We used a machine-learned model to estimate what the named method would give for every value below; these are not calculations or measurements. Some random noise has been added.

With exchange and correlation described by ML-r2SCAN meta-GGA, the separation energy per unit area (after relaxation, impurity kept on the side that minimizes the energy) for a film of Ir(111) on anti-CdI2-structured Ta2C(0001) with 1/4 ML of N at the interface (remark: not checked against measurements) is about 4.0 J/m².
Result for the Mo-Nb pair (Mo$_\text{Si}$–Nb$_\text{Si}$) in diamond cubic Si (Fd-3m, cubic), ML-HSE06 hybrid DFT level, binding energy (neutral pair from neutral constituents, isolated defects minus complex): about 3.10 eV.
For a complex of selenium substituting for nitrogen and tin substituting for silicon in β-Si$_{3}$N$_{4}$ (P6$_{3}$/m), the ML-HSE06 hybrid DFT complex binding energy (isolated defects minus complex) for neutral defects is about 1.24 eV.
Our ML-HSE06 hybrid DFT estimate of the binding energy (drop in energy from two distant neutral defects to one neutral pair) for a pair of adjacent defects in single-layer MoSe2 comprising the O_Se substitutional defect and one Te atom in place of a host Se atom is about 0.6 eV.
Applied to diamond-cubic germanium containing a single Ru interstitial attached to a vacancy with two Sb on neighbouring lattice sites (remark: all defects neutral), ML-HSE06 hybrid DFT gives the incremental interstitial binding energy as 3.18 eV.
With ML-r²SCAN+rVV10, the separation energy per unit area (after relaxation, impurity kept on the side that minimizes the energy) for an interface holding Cl at a dose of 1.3e15 cm^-2 between CuAu(101) and Si-terminated X1 oxyorthosilicate-structured La2SiO5(010) (remark: this method failed a lab check: a work of adhesion's change between two substrates) is 0.54 J/m².
[ML-r2SCAN meta-GGA] The best-site segregation energy (interface minus semiconductor interior) for a single Na interstitial located at the SiGe(110)/V3Ge (relaxed from COD 1538974) boundary (remark: an idealized interface) is -0.5 eV.
Question: For Pd(001) on delafossite-structured PtCoO2(01-12) with N at an areal density of 4.3 nm^-2 between them (remark: not checked against measurements), what is the relaxed separation work (lower of the values for leaving the impurity on the film or on the substrate) in ML-r2SCAN meta-GGA? Answer: about 1.2 J/m².
For a bromine–selenium defect pair (Br_C–Se_C) in 3C-SiC (F-43m, #216), the binding energy (positive if they attract) (between neutral defects) at the ML-HSE06 hybrid DFT level of theory is 0.00 eV.
